Q: What does ML-r2SCAN give for BaRuOF4 (Pbcm)?
A: The formation enthalpy is -2.71 eV atom⁻¹.

Q: What does ML-r2SCAN give for CuZn2 (Immm)?
A: The formation enthalpy is -0.05 eV atom⁻¹.

Task: estimate the ML-r2SCAN result for BaCrB6C8 (P2/m).
Answer: formation enthalpy -0.20 eV atom⁻¹

Q: What does ML-r²SCANh give for KGaTiO4 (I-4)?
A: The formation enthalpy is -2.62 eV atom⁻¹.

Task: estimate the ML-r2SCAN result for LiGa7Si8Au48 (P4mm).
Answer: formation enthalpy -0.05 eV atom⁻¹

Q: What does ML-r2SCAN give for Al2Zn7Co6Rh9 (P2/c)?
A: The formation enthalpy is -0.34 eV atom⁻¹.

Q: What does ML-r²SCAN+rVV10 give for Ce2GeI2 (P-3m1)?
A: The formation enthalpy is -1.39 eV atom⁻¹.

Task: estimate the ML-r²SCAN+U result for BiMnCr2O8 (Cmmm).
Answer: formation enthalpy -1.80 eV atom⁻¹